ML-HSE06 + spin-orbit coupling gives InP/Zn0.9375Mg0.0625S0.3125Se0.6875 on GaP0.875Sb0.125(001) (remark: this method failed a lab check) a valence band lineup (InP measured from Zn0.9375Mg0.0625S0.3125Se0.6875) of 0.8 eV.

ML-r2SCAN meta-GGA gives the (110) surface of RhSi in Pm-3m an electron work function of 4.8 eV.